{"formula": "La15Si2Ge4RuS2", "sg": "Pbam", "xc": "ML-r²SCAN", "rigidity modulus [GPa]": 27.6}
{"formula": "CaF₂(110) with a Cu(001) overlayer", "xc": "ML-r²SCAN+rVV10 with HSE06 band edges", "n-type Schottky barrier [eV]": 4.24}
{"formula": "MgCd3As16", "sg": "P21", "xc": "ML-r²SCAN", "average LTC at 300 K excluding isotope scattering, from r2SCAN Boltzmann transport calculations [W/(m·K)]": 1.20}
{"formula": "RbCaScS3", "sg": "P21/m", "case": "(011) surface", "xc": "an ML model of the study of adsorption in HSE06 (starting from r²SCAN's structures)", "CO adsorption energy (HSE06) [eV]": -0.40}
{"formula": "ScAlNi₂O₆", "sg": "R3, no. 146", "xc": "ML-HSE", "predicted band-gap energy [eV]": 1.80}
{"formula": "interface between Ta₃Ti and amorphous HfO₂, interfacial oxygen 4.5 nm⁻²", "xc": "ML-r²SCAN", "remark": "a learned potential made the glass", "work of adhesion Wad for rigid separation [J/m²]": 3.43}
{"formula": "Na₂SrMo₂O₈", "sg": "R3̄m, no. 166", "xc": "ML-HSE", "ε∞": 2.95}
{"formula": "Zr₃CCl₈", "sg": "Fmmm, no. 69", "xc": "ML-G₀W₀@HSE06 with spin-orbit coupling", "predicted band-gap energy [eV]": 3.35}
{"formula": "Ba₂CeS₄", "sg": "I4₁22, no. 98", "xc": "ML-r²SCAN+rVV10", "ΔHf [eV atom⁻¹]": -2.27}
{"formula": "C₉H₁₀NS₁₂Pr", "sg": "P1̄, no. 2", "xc": "ML-r²SCAN+rVV10", "ΔHf [eV atom⁻¹]": -0.14}
{"formula": "InV₃O₉", "sg": "P2₁/m, no. 11", "case": "In interstitial migration, ion charge: 3, path: the easiest", "xc": "ML-HSE06 on a learned potential's paths", "migration barrier [eV]": 1.34}
{"formula": "Ni₂Fe(PO₄)₂", "sg": "P1̄, no. 2", "xc": "ML-r²SCAN+U", "rigidity modulus [GPa]": 54}
{"formula": "SrMn2IrF8", "sg": "Cmmm", "xc": "ML-r²SCAN+U", "remark": "without LO-TO splitting", "top zone-centre optical mode [cm-1]": 501}
{"formula": "CaNi₂Zn₃", "sg": "P6/mmm, no. 191", "xc": "ML-r²SCAN", "bulk modulus [GPa]": 99}
{"formula": "ZrOS", "sg": "P213", "case": "Nb on Zr's site", "xc": "ML-HSE", "remark": "further charges may be stable", "(0/-) defect level above the top of the valence band [eV]": 2.63}
{"formula": "WTa", "sg": "Pbcm, no. 57", "case": "(100) face", "xc": "ML-r²SCAN", "WF [eV]": 4.14}